Rough figures, taken from calculations and perturbed at random

With approximate HSE06, we obtain for a Si atom occupying a Hf site beside La replacing a Hf atom in polar orthorhombic HfO2 (remark: the host may rearrange around La_Hf–Si_Hf(+1)) a binding energy (positive if they attract) (La_Hf(0) + Si_Hf(+1) → La_Hf–Si_Hf(+1)) of 0.36 eV. With approximate HSE06, we obtain for the N_C-P_Si pair in 3C-SiC (F-43m) a neutral-state association energy of -0.74 eV.